# Estimates from a network trained on simulations (not simulated directly)

At the ML-r2SCAN+rVV10 level, SnO monolayer on a Ti2CCl2 electrode shows an unrelaxed work of adhesion of 0.19 J/m2.

According to ML-r2SCAN+rVV10, monolayer ZrNCl on Ag(111) has an unrelaxed work of adhesion of 0.42 J/m2.

According to ML-r2SCAN+rVV10, BiOI monolayer on a Td-WTe2 electrode has an unrelaxed work of adhesion of 0.21 J/m2.

According to ML-r2SCAN+rVV10, monolayer BiOBr on Ru(10-11) has an unrelaxed work of adhesion of 0.65 J/m2.

According to ML-r2SCAN+rVV10, MoS2 monolayer on a RhTe2 electrode has an unrelaxed work of adhesion of 0.31 J/m2.

According to ML-r2SCAN+rVV10, monolayer ZrSe2 on As(0001) has an unrelaxed work of adhesion of 0.30 J/m2.

According to ML-r2SCAN+rVV10, BiOBr monolayer on a Pd (100) electrode has an unrelaxed work of adhesion of 0.80 J/m2.

At the ML-r2SCAN+rVV10 level, ZrS3 monolayer on a Ga (010) electrode shows an unrelaxed work of adhesion of 0.88 J/m2.

At the ML-r2SCAN+rVV10 level, HfS2 monolayer on a CoSi2 (111) electrode shows an unrelaxed work of adhesion of 0.40 J/m2.

According to ML-r2SCAN+rVV10, monolayer WSi2N4 on Zr(0001) has an unrelaxed work of adhesion of 0.79 J/m2.

According to ML-r2SCAN+rVV10, MoS2 monolayer on a Cd (10-10) electrode has an unrelaxed work of adhesion of 0.44 J/m2.

At the ML-r2SCAN+rVV10 level, MoSi2N4 monolayer on an Al (111) electrode shows an unrelaxed work of adhesion of 0.32 J/m2.

According to ML-r2SCAN+rVV10, WSSe monolayer (S side down) on an Y (10-10) electrode has an unrelaxed work of adhesion of 2.60 J/m2.

According to ML-r2SCAN+rVV10, InSe monolayer on a graphite electrode has an unrelaxed work of adhesion of 0.26 J/m2.

At the ML-r2SCAN+rVV10 level, ZrSe2 monolayer on a TiN (100) electrode shows an unrelaxed work of adhesion of 1.00 J/m2.

According to ML-r2SCAN+rVV10, PdSe2 monolayer on an In (101) electrode has an unrelaxed work of adhesion of 0.63 J/m2.

At the ML-r2SCAN+rVV10 level, α-In2Se3 monolayer (tetrahedral In down) on a Pb (110) electrode shows an unrelaxed work of adhesion of 0.33 J/m2.

At the ML-r2SCAN+rVV10 level, PbI2 monolayer on a Sb (01-12) electrode shows an unrelaxed work of adhesion of 0.23 J/m2.

According to ML-r2SCAN+rVV10, BiOCl monolayer on a Ta2Se electrode has an unrelaxed work of adhesion of 0.26 J/m2.

At the ML-r2SCAN+rVV10 level, ZrNCl monolayer on a VN (100) electrode shows an unrelaxed work of adhesion of 0.54 J/m2.

According to ML-r2SCAN+rVV10, GaSe monolayer on a TiN (100) electrode has an unrelaxed work of adhesion of 0.59 J/m2.

According to ML-r2SCAN+rVV10, Bi2Se3 monolayer on a TiC (100) electrode has an unrelaxed work of adhesion of 0.43 J/m2.

According to ML-r2SCAN+rVV10, GeS monolayer on a NbSe2 electrode has an unrelaxed work of adhesion of 0.34 J/m2.

According to ML-r2SCAN+rVV10, ZrSe2 monolayer on a Zr (0001) electrode has an unrelaxed work of adhesion of 2.46 J/m2.